Estimates, from a fitted model

Columns: ML-estimated average atomic volume [Å³]; ML-estimated incompressibility [GPa]
EuC2(SSb)2 is 23, 28
NH6FeP2S2O2 is 12.9, 20
VB1.95Si0.05 is 7.9, 250
Al3Co2Ge3H3O14 is 9.8, 130
RbSc3Te3 (P6_3/m, no. 176) is 29, 37
BaMn2P2O8 (I4_1/acd, no. 142) is 12.8, 75
Ca5Au3O9F is 13.6, 110
TaLi (P-62m, no. 189) is 17.4, 75
NaNdAs4O12 is 13.4, 75
Sm3Ge2BrO8 is 14.9, 120
Rb2Re3H3C3S4O6 is 17.4, 20
H6PrNbClO is 11.7, 41
AgSe3 is 25, 28
Cs2NiFeC6N6 (Fm-3m, no. 225) is 17.0, 51
Dy2Cu9Si7Rh3 is 14.1, 140
F6Gd4O10Se3 is 14.3, 76
OsGe2 is 15.5, 190
ErNb3O9 is 12.2, 150
Cu4RbAs3O12 is 12.9, 54
KCs2BiO3 is 25, 23
EuSnCu is 24, 50
FePbWO6 is 12.6, 130
CuH2Pb2N2ClO2 is 15.1, 32
Rb2SrP2H16N6C8 is 12.2, 14